Rough figures, taken from calculations and perturbed at random

approximate HSE06 gives C on B's site next to Mg on B's site in BN [F-43m] an Ec − ε(+/0) of 5.98 eV.
approximate HSE06 predicts that Bi on Si's site next to Sb on Si's site in diamond cubic Si [Fd-3m] has a complex binding energy (energy cost of separating the pair) for neutral pair from neutral constituents of -0.31 eV.
approximate HSE06 predicts that the Mg_Ga-Zn_Ga complex in wurtzite gallium nitride has a complex binding energy (energy cost of separating the pair) for EF = Ev + Eg/2 of -0.58 eV.
approximate HSE06 gives the S_As-V_In complex in CuAu-I ordered InGaAs2 (an ordered alloy) (remark: v_In can rearrange into a lower defect) a complex binding energy (energy cost of separating the pair) for neutral pair from neutral constituents of 1.55 eV.
approximate r2SCAN gives V_Ti-mediated La_Ti diffusion in anatase titanium dioxide (-5 charge state) a migration barrier along [1 0 0] of 2.48 eV.
approximate r2SCAN gives B diffusing interstitially in cuprite cuprous oxide (-1 charge state) (remark: The program warned of excitonic_instability at the lowest form or on the highest hop, so an electronic state may not be the lowest; The lowest form's or the saddle's largest moves, in the smaller cell and then in HSE06, add up to over 0.8 Å, so HSE06's value is less sure) a 3D migration energy barrier Em of 2.02 eV.
approximate HSE06 gives Zn vacancy in wurtzite ZnO [P63mc] an ε(-/2-) − Ev of 0.56 eV.
approximate HSE06 gives the C_Al-Ca_Al complex in α-alumina (remark: the host may rearrange around C_Al–Ca_Al(+2)) an Ec − ε(2+/+) of 7.21 eV.
approximate HSE06 predicts that the As_Te-As_Te complex in sphalerite-type cadmium telluride (remark: a lower state of As_Te–As_Te(-1) may be missing; a lower state of As_Te–As_Te(+1) may be missing) has an ε(+/-) − Ev of 1.09 eV.
approximate r2SCAN gives Ti diffusing interstitially in diamond-cubic germanium (+2 charge state, unpaired electrons: 2) a 3D migration energy barrier Em of 1.39 eV.
approximate HSE06 gives La on Ca's site next to interstitial H in CaF2 [Fm-3m] (remark: La_Ca–H_i(+2) is lower with its parts further apart) a complex binding energy (energy cost of separating the pair) for (La_Ca–H_i) (q = +2) formed from La_Ca (q = +1) + H_i (q = +1) of -2 eV.
approximate HSE06 predicts that the Nb_Zr-V_O complex in baddeleyite (zirconia) has an ε(-/2-) − Ev of 5.31 eV.